# Surrogate-model predictions

Within ML-r²SCAN, the bismuth titanium sulfide Bi2Ti4S11 [C2/c] is found to have a mean polar LO phonon energy of 29.8 meV.

Within ML-r²SCAN, K2Ba2(CO3)3 [I213] is found to have a mean polar LO phonon energy of 35.8 meV.

Within ML-r²SCAN, K2Ca(TeO3)2 [I4/mmm] is found to have a mean polar LO phonon energy of 39.6 meV.

Within ML-r²SCAN, Tl3(B12H12)Cl [R-3] is found to have a mean polar LO phonon energy of 12.0 meV.